Estimates for ideal, clean interfaces

| compound | theory | ideal work of separation [J/m^2] |
|---|---|---|
| P63/mmc Co(0001) on P4/mmm BaNb4O6(001) | estimated r2SCAN+rVV10 | 1.76 |